Estimates, from a fitted model

# ML-estimated electron affinity E_A [eV]; ML-estimated zero-frequency dielectric constant
Rb3Pb2Br7: 2.5 17.2
InH5CI2.56Br0.44N2: 3.6 6.3
Mn0.92Ba0.08S1.95: 3.6 13.2
NaPH21S3N7: 1.7 4.97
Cs3Ag2Br5: 2.1 7.2
Ca0.9Cd0.1Te: 2.9 12.2
Sr4V2O7: 1.7 22.2
AlH5CN2O3 (Pm-3m): 1.3 4.61